Estimated by a model fitted to DFT

ML-estimated HSE run on 4H-silicon carbide [P63mc], defect pair of an aluminum-for-silicon substitution and the cobalt interstitial (Al_Si–Co_i) finished: binding energy (positive if they attract) (Al_Si(-1) + Co_i(+1) → Al_Si–Co_i(0)) = 0.78 eV
ML-predicted HSE run on orthorhombic hafnium oxide [Pca21], defect pair of an iodine-for-oxygen substitution and a lithium-for-hafnium substitution (I_O–Li_Hf) finished: binding energy (positive if they attract) (I_O(+3) + Li_Hf(0) → I_O–Li_Hf(+3)) = 3.98 eV